Estimates from a network trained on simulations for known or invented materials:

| Crystal | Space group | Method | Result |
|---|---|---|---|
| Ga2BiP | I-42d | ML-HSE06 hybrid DFT | ion-clamped dielectric constant 14.6 |
| Na3ZnCu2F18 | P-1 | ML-r2SCAN+U and HSE06 | ion-clamped dielectric constant 3.09 |
| barium aluminate (BaAl2O4) | P6_3 | ML-HSE06 hybrid DFT | ion-clamped dielectric constant 2.77 |
| Tb2Zn(SO4)2(TeO3)2 | P-1 | ML-r2SCAN+U and HSE06 | ion-clamped dielectric constant 3.17 |
| ordered BeTe0.5Se0.5 | Pmc2_1 | ML-r2SCAN meta-GGA | ion-clamped dielectric constant 6.24 |
| Sn3Ir2Se3 | R-3 | ML-r2SCAN meta-GGA | ε_elec from r2SCAN 14.2 |
| BaCu3Si4O12 | Im-3 | ML-PBEsol+U | ion-clamped dielectric constant 5.23 |
| Na3Cr3SnS8 | P1 | ML-r2SCAN meta-GGA | ε_elec from r2SCAN 6.39 |
| ordered CuGe0.5Si0.5Se1.5S0.5 | Cm | ML-r2SCAN meta-GGA | ε_elec from r2SCAN 10.6 |
| La6Sn2Au2Se7S7 | C2/c | ML-r2SCAN and r2SCAN+rVV10 | ion-clamped dielectric constant 7.92 |
| Ba2LaFeO6 | Fm-3m | ML-HSE06 hybrid DFT | ion-clamped dielectric constant 5.58 |
| BaHf(AlO3)2 | R-3c | ML-HSE06 hybrid DFT | ion-clamped dielectric constant 3.07 |
| MgSc3MoW2N9 | R3m | ML-r2SCAN meta-GGA | ion-clamped dielectric constant 11.9 |
| HfTiMn2F11 | Pmc2_1 | ML-r2SCAN+U and HSE06 | ion-clamped dielectric constant 2.22 |
| iron(II) ultraphosphate (FeP4O11) | P-1 | ML-r2SCAN+U and HSE06 | ion-clamped dielectric constant 2.48 |
| SrY2ZrO6 | R3 | ML-HSE06 hybrid DFT | ion-clamped dielectric constant 3.64 |
| GeCaAlSbO6 | Pc | ML-r2SCAN meta-GGA | ε_elec from r2SCAN 4.02 |
| ZrNbZnSeBr9 | Pmn2_1 | ML-r2SCAN meta-GGA | ε_elec from r2SCAN 4.28 |
| Ba5V5O14 | Cm | ML-r2SCAN+U+rVV10 and HSE06 | ion-clamped dielectric constant 5.20 |
| ScAl3In6Se15 | P21/m | ML-r2SCAN meta-GGA | ε_elec from r2SCAN 7.44 |
| YAgSnSe3 | Cmcm | ML-r2SCAN meta-GGA | ion-clamped dielectric constant 10.8 |
| K6Mg21Ti3Ge4Se12S16 | I-42m | ML-r2SCANh | ion-clamped dielectric constant 4.83 |
| KBiNb4O4F16 | Pnn2 | ML-r2SCAN meta-GGA | ion-clamped dielectric constant 2.65 |
| NaVO(SiO4) | P2_1/c | ML-r2SCAN+U and HSE06 | ion-clamped dielectric constant 3.65 |
| SrSnO2 | Pca2_1 | ML-r2SCAN meta-GGA | ε_elec from r2SCAN 4.59 |
| La9Nd2YV12O48 | C222 | ML-r2SCAN meta-GGA | ε_elec from r2SCAN 3.88 |
| AgSbTe3 | P2_1/c | ML-r2SCAN meta-GGA | ε_elec from r2SCAN 17.6 |
| RaSbPt2F15 | P1 | ML-r2SCAN meta-GGA | ion-clamped dielectric constant 2.56 |
| VSbO5 | Cc | ML-HSE06 hybrid DFT | ion-clamped dielectric constant 3.91 |
| KPrZn2Se5O16 | P-1 | ML-HSE06 hybrid DFT | ion-clamped dielectric constant 2.98 |
| Ga2Ge4O10(O2) | P-1 | ML-HSE06 hybrid DFT | ion-clamped dielectric constant 3.02 |
| YBi3O6 | Fmm2 | ML-r2SCAN and HSE06 | ion-clamped dielectric constant 5.19 |